Machine-learning estimates for possibly hypothetical materials

We ran ML-r2SCAN on amorphous SiO2–MgO (77 mol% SiO2, 23 mol% MgO) (remark: a learned potential made the glass) and found that its formation energy E_f is -2.91 eV/atom.
We ran ML-r²SCAN+D3 on amorphous Ga15Ge36Te49 (at.%) (remark: a learned potential made the glass) and found that its formation energy E_f is -0.04 eV/atom.
When amorphous Sb14Ge12Se74 is calculated with ML-r²SCAN+D3 (remark: a learned potential made the glass), the formation energy E_f is -0.10 eV/atom.
When amorphous SiO2–Ta2O5–Y2O3 (63 mol% SiO2, 21.2 mol% Ta2O5, 15.8 mol% Y2O3) is calculated with ML-r2SCAN (remark: a learned potential made the glass), the formation energy E_f is -3.12 eV/atom.
When amorphous Si13As5Ga62S20 is calculated with ML-r²SCAN+D3 (remark: a learned potential made the glass), the formation energy E_f is -0.39 eV/atom.
We ran ML-r2SCAN on amorphous SiO2–SrO (77 mol% SiO2, 23 mol% SrO) (remark: a learned potential made the glass) and found that its formation energy E_f is -3.02 eV/atom.
When amorphous Ga2Sb20Te78 (at.%) is calculated with ML-r²SCAN+D3 (remark: a learned potential made the glass), the formation energy E_f is 0.04 eV/atom.
When amorphous Bi26Ga42Se20Te12 is calculated with ML-r²SCAN+D3 (remark: a learned potential made the glass), the formation energy E_f is -0.29 eV/atom.